# Surrogate-model predictions for known or invented materials

- ZnₓBa₁₋ₓO₂ (x = 0.8) deposited on InP: ML-r2SCAN with hybrid band edges (remark: a learned potential made the glass; this method failed a lab check) ΔEc (Zn₀.₈Ba₀.₂O₂ minus InP) 1.31 eV
- amorphous Ta0.6Ge0.4O2.3 on InGaAs2: ML-r2SCAN with hybrid band edges (remark: a learned potential made the glass; this method failed a lab check) ΔEc (Ta₀.₆Ge₀.₄O₂.₃ minus InGaAs₂) 2.25 eV
- Si₂Tb₂O₇ deposited on 1L WS₂: ML-r2SCAN with hybrid band edges (remark: a learned potential made the glass; this method failed a lab check; 4f levels left out) ΔEc (Si₂Tb₂O₇ minus WS₂) 2.60 eV
- Si₀.₈Zn₀.₂O₁.₈ deposited on GaN: ML-r2SCAN with hybrid band edges (remark: a learned potential made the glass; this method failed a lab check) ΔEc (Si₀.₈Zn₀.₂O₁.₈ minus GaN) 2.99 eV
- amorphous Sm0.7Al0.3O1.5 on 4H-SiC: ML-r2SCAN with hybrid band edges (remark: a learned potential made the glass; this method failed a lab check; 4f levels left out) ΔEc (Sm₀.₇Al₀.₃O₁.₅ minus 4H-SiC) 0.34 eV
- Ca₂Ho₂O₅ deposited on GaN: ML-r2SCAN with hybrid band edges (remark: a learned potential made the glass; this method failed a lab check; 4f levels left out) ΔEc (Ca₂Ho₂O₅ minus GaN) 1.22 eV
- Zr₀.₆Pr₀.₄S₁.₈ deposited on Ge: ML-r2SCAN with hybrid band edges (remark: a learned potential made the glass; this method failed a lab check; 4f levels left out) ΔEc (Zr₀.₆Pr₀.₄S₁.₈ minus Ge) 1.42 eV
- BO₁.₂₉N₀.₁₄ deposited on 1L WSe₂: ML-r2SCAN with hybrid band edges (remark: a learned potential made the glass; this method failed a lab check) ΔEc (B₁O₁.₂₉N₀.₁₄ minus WSe₂) 2.66 eV
- Hf₀.₇B₀.₃O₁.₅₉N₀.₁₈ deposited on 4H-SiC: ML-r2SCAN with hybrid band edges (remark: a learned potential made the glass; this method failed a lab check) ΔEc (Hf₀.₇B₀.₃O₁.₅₉N₀.₁₈ minus 4H-SiC) 1.00 eV
- Zn₀.₆Hf₀.₄O₁.₄ deposited on InGaAs₂: ML-r2SCAN with hybrid band edges (remark: a learned potential made the glass; this method failed a lab check) ΔEc (Zn₀.₆Hf₀.₄O₁.₄ minus InGaAs₂) 1.63 eV
- amorphous Al0.6Si0.4O1.7 on GaSb: ML-r2SCAN with hybrid band edges (remark: a learned potential made the glass; this method failed a lab check) ΔEc (Al₀.₆Si₀.₄O₁.₇ minus GaSb) 3.13 eV
- Al₀.₈Ti₀.₂O₁.₃₇N₀.₁₅ deposited on 4H-SiC: ML-r2SCAN with hybrid band edges (remark: a learned potential made the glass; this method failed a lab check) ΔEc (Al₀.₈Ti₀.₂O₁.₃₇N₀.₁₅ minus 4H-SiC) 0.35 eV
- amorphous Sc0.7La0.3O1.5 on Si: ML-r2SCAN with hybrid band edges (remark: a learned potential made the glass; this method failed a lab check) ΔEc (Sc₀.₇La₀.₃O₁.₅ minus Si) 1.74 eV
- amorphous Ga0.7La0.3O1.5 on SiGe: ML-r2SCAN with hybrid band edges (remark: a learned potential made the glass; this method failed a lab check) ΔEc (Ga₀.₇La₀.₃O₁.₅ minus SiGe) 0.83 eV
- amorphous Al0.8Hf0.2O1.6 on InAs: ML-r2SCAN with hybrid band edges (remark: a learned potential made the glass; this method failed a lab check) ΔEc (Al₀.₈Hf₀.₂O₁.₆ minus InAs) 3.68 eV
- Al₂Sr₂O₅ deposited on Ge: ML-r2SCAN with hybrid band edges (remark: a learned potential made the glass; this method failed a lab check) ΔEc (Al₂Sr₂O₅ minus Ge) 2.59 eV
- ZrₓGe₁₋ₓO₂ (x = 0.9) deposited on GaN: ML-r2SCAN with hybrid band edges (remark: a learned potential made the glass; this method failed a lab check) ΔEc (Zr₀.₉Ge₀.₁O₂ minus GaN) 1.42 eV
- Be₀.₆Si₀.₄O₁.₄ deposited on 1L WSe₂: ML-r2SCAN with hybrid band edges (remark: a learned potential made the glass; this method failed a lab check) ΔEc (Be₀.₆Si₀.₄O₁.₄ minus WSe₂) 2.38 eV
- Sc₀.₈Ga₀.₂O₁.₅ deposited on Si: ML-r2SCAN with hybrid band edges (remark: a learned potential made the glass; this method failed a lab check) ΔEc (Sc₀.₈Ga₀.₂O₁.₅ minus Si) 1.40 eV
- amorphous Ti0.8Ga0.2O1.9 on 4H-SiC: ML-r2SCAN with hybrid band edges (remark: a learned potential made the glass; this method failed a lab check) ΔEc (Ti₀.₈Ga₀.₂O₁.₉ minus 4H-SiC) -0.25 eV
- Dy₀.₆Hf₀.₄O₁.₇ deposited on GaN: ML-r2SCAN with hybrid band edges (remark: a learned potential made the glass; this method failed a lab check; 4f levels left out) ΔEc (Dy₀.₆Hf₀.₄O₁.₇ minus GaN) 1.61 eV
- amorphous Dy2Zr2O7 on GaN: ML-r2SCAN with hybrid band edges (remark: a learned potential made the glass; this method failed a lab check; 4f levels left out) ΔEc (Dy₂Zr₂O₇ minus GaN) 1.46 eV
- Tb₀.₈Ba₀.₂O₁.₄ deposited on SiGe: ML-r2SCAN with hybrid band edges (remark: a learned potential made the glass; this method failed a lab check; 4f levels left out) ΔEc (Tb₀.₈Ba₀.₂O₁.₄ minus SiGe) 1.75 eV
- amorphous La0.8Zr0.2O1.6 on InGaP2: ML-r2SCAN with hybrid band edges (remark: a learned potential made the glass; this method failed a lab check) ΔEc (La₀.₈Zr₀.₂O₁.₆ minus InGaP₂) 1.88 eV
- Hf₂Al₂O₇ deposited on 4H-SiC: ML-r2SCAN with hybrid band edges (remark: a learned potential made the glass; this method failed a lab check) ΔEc (Hf₂Al₂O₇ minus 4H-SiC) 1.10 eV
- B₀.₇Mg₀.₃O₁.₃₅ deposited on 1L WS₂: ML-r2SCAN with hybrid band edges (remark: a learned potential made the glass; this method failed a lab check) ΔEc (B₀.₇Mg₀.₃O₁.₃₅ minus WS₂) 2.94 eV
- Lu₀.₉Mg₀.₁O₀.₈₈N₀.₃₈ deposited on GaN: ML-r2SCAN with hybrid band edges (remark: a learned potential made the glass; this method failed a lab check) ΔEc (Lu₀.₉Mg₀.₁O₀.₈₈N₀.₃₈ minus GaN) 0.80 eV
- amorphous Si0.7Y0.3O1.85 on AlGaAs2: ML-r2SCAN with hybrid band edges (remark: a learned potential made the glass; this method failed a lab check) ΔEc (Si₀.₇Y₀.₃O₁.₈₅ minus AlGaAs₂) 2.20 eV
- amorphous Hf0.8Y0.2O1.9 on Ge: ML-r2SCAN with hybrid band edges (remark: a learned potential made the glass; this method failed a lab check) ΔEc (Hf₀.₈Y₀.₂O₁.₉ minus Ge) 2.72 eV
- Sn₀.₈Al₀.₂O₁.₉ deposited on GaN: ML-r2SCAN with hybrid band edges (remark: a learned potential made the glass; this method failed a lab check) ΔEc (Sn₀.₈Al₀.₂O₁.₉ minus GaN) -0.83 eV
- Ta₀.₈Y₀.₂O₂.₃ deposited on InGaAs₂: ML-r2SCAN with hybrid band edges (remark: a learned potential made the glass; this method failed a lab check) ΔEc (Ta₀.₈Y₀.₂O₂.₃ minus InGaAs₂) 2.21 eV
- MgO deposited on 1L WS₂: ML-r2SCAN with hybrid band edges (remark: a learned potential made the glass; this method failed a lab check) ΔEc (MgO minus WS₂) 2.62 eV